Compound & Space group & Theory & Electron effective mass [electron masses] \\
\hline
scandium thallium bromide (ScTlBr6) & C2, no. 5 & ML-r²SCAN+rVV10 & 1.0 \\
LaH3F6 & R3m & ML-r²SCAN & 25 \\
sodium yttrium magnesium chloride (NaYMgCl6) & P-31c, no. 163 & ML-r²SCAN+rVV10 & 4 \\
Li2Cu2HfS4 & Pnnm & ML-r²SCAN+rVV10 & 0.7 \\
C10H8Cl2PbO2S2 & Pnma & ML-r²SCAN+rVV10 & 3 \\
Ca2CuO2I2 & I4/mmm, no. 139 & ML-r²SCAN+rVV10 & 1.1 \\
P2TeO6F2 & P-3, no. 147 & ML-r²SCAN+rVV10 & 2.5 \\
lithium sodium oxide (LiNaO) & I4/mmm, no. 139 & ML-r²SCAN & 0.5 \\
BaCaSi5N8 & P2_1/c, no. 14 & ML-r²SCAN+rVV10 & 0.9 \\
MgScO(SbO4) & C2/c, no. 15 & ML-r²SCAN & 0.5 \\
actinium molybdenum oxide (Ac2Mo3O12) & I4_1, no. 80 & ML-r²SCAN & 4 \\
Cs5Nb2O4Br9 & Immm, no. 71 & ML-r²SCAN+rVV10 & 10 \\
C11H10Cl2N2O9 & P21212 & ML-r²SCAN+rVV10 & 8 \\
Rb3Br2Cl & Immm, no. 71 & ML-r²SCAN+rVV10 & 0.4 \\
Cs2TaSBr5 & I4mm, no. 107 & ML-r²SCAN+rVV10 & 1.5 \\
KCSe4ClF & P2_1/c, no. 14 & ML-r²SCAN+rVV10 & 1.2 \\
SrVAsO6 & P312, no. 149 & ML-r²SCAN & 1.1 \\
CdSc2TeO6 & C2/c, no. 15 & ML-r²SCAN & 1.7 \\
Fr2Li3Al6PoN3O9 & Cmc2_1, no. 36 & ML-r²SCAN+rVV10 & 1.0 \\
Ge15H14C15Br2O6 & P21 & ML-r²SCAN+rVV10 & 1.0 \\
Rb2SrMnV2O8 & P2_1/c, no. 14 & ML-r²SCAN+U & 9 \\
MgCdGeTe4 & I-4 & ML-r²SCAN+rVV10 & 0.5 \\
strontium tungsten oxide (Sr3W2O9) & C2, no. 5 & ML-r²SCAN & 2.2 \\
C22H12N4 & P4/nbm, no. 125 & ML-r²SCAN+rVV10 & 3 \\